Machine-learning estimates, not calculations

crystal & theory & remark & result \\
\hline
GaP (100) [F-43m]/SrZnF4 (001) [I41/a] & ML-predicted r2SCAN+rVV10 & - & ideal work of separation (W_sep) 1.06 J m⁻² \\
P4/nmm HfSiS(001) on I-42m Ag2ZnSnS4(001) & ML-predicted r2SCAN+rVV10 & this method failed a lab check: work of separation & ideal work of separation (W_sep) 0.41 J m⁻² \\
K3As (10-11) [P63/mmc]/BaSiO3 (001) [P212121] & ML-predicted r2SCAN+rVV10 & - & ideal work of separation (W_sep) 0.46 J m⁻² \\
In (110) [I4/mmm]/Co2MnSi (110) [Fm-3m] & ML-predicted r2SCAN+rVV10 & - & ideal work of separation (W_sep) 2.2 J m⁻² \\
CoGe2 (110) [Cmce]/Ba3P4 (010) [Fdd2] & ML-predicted r2SCAN+rVV10 & this method failed a lab check: work of separation & ideal work of separation (W_sep) 1.56 J m⁻² \\
Tl (0001) [P63/mmc]/KErS2 (10-14) [R-3m] & ML-predicted r2SCAN+rVV10 & this method failed a lab check: work of separation & ideal work of separation (W_sep) 0.53 J m⁻² \\
Pnma FeB(110) on Fm-3m NdSe(100) & ML-predicted r2SCAN+rVV10 & - & ideal work of separation (W_sep) 2.05 J m⁻² \\
ErAs (100) [Fm-3m]/VB2 (10-11) [P6/mmm] & ML-predicted r2SCAN+rVV10 & - & ideal work of separation (W_sep) 1.84 J m⁻² \\
CoGa3 (001) [P42/mnm]/NaBr (100) [Fm-3m] & ML-predicted r2SCAN+rVV10 & this method failed a lab check: work of separation & ideal work of separation (W_sep) 0.39 J m⁻² \\
BaGeF6 (01-12) [R-3m]/Sr4As2O (001) [I4/mmm] & ML-predicted r2SCAN+rVV10 & - & ideal work of separation (W_sep) 0.73 J m⁻² \\
YPt3 (110) [Pm-3m]/GaAs (110) [F-43m] & ML-predicted r2SCAN+rVV10 & this method failed a lab check: work of separation & ideal work of separation (W_sep) 2.77 J m⁻² \\
film of Pb (001) on Y2Si2O7 (110) & ML-predicted r2SCAN+rVV10 & this method failed a lab check: a work of adhesion's change between two substrates & separation work 0.46 J m⁻² \\
CuAu3 (111) [Pm-3m]/Pd2Si (11-21) [P-62m] & ML-predicted r2SCAN+rVV10 & - & ideal work of separation (W_sep) 2.49 J m⁻² \\
P63/mmc Tl(10-11) on P63mc CdSe(10-10) & ML-predicted r2SCAN+rVV10 & this method failed a lab check: work of separation & ideal work of separation (W_sep) 0.53 J m⁻² \\
film of Ce (111) on Hf-terminated HfB2 (0001) & ML-predicted r2SCAN+rVV10 & this method has passed no lab check, and failed one on pairs that react & separation work 3.1 J m⁻² \\
Sr (10-11) [P63/mmc]/Hf5Al3N (10-10) [P63/mcm] & ML-predicted r2SCAN+rVV10 & - & ideal work of separation (W_sep) 1.68 J m⁻² \\